Surrogate-model predictions

Q: What does ML-predicted HSE06 give for Ag on Si's site next to S on C's site in 4H-SiC (P63mc)?
A: The E_b (neutral pair from neutral constituents, positive = bound) is 5.48 eV.

Task: estimate the estimated HSE06 result for the La–Na complex (La_{Al}–Na_{i}) in α-alumina (No. 167) (remark: shallow levels aren't counted).
Answer: charge-state transition level (2+/+) referenced to the VBM 0.56 eV

Task: estimate the estimated HSE06 result for the Al–Ni complex (Al_{Hf}–Ni_{i}) in baddeleyite-type hafnium oxide.
Answer: E_b ((Al_{Hf}–Ni_{i})[2+] from Al_{Hf}[-] + Ni_{i}[3+], positive = bound) 1.98 eV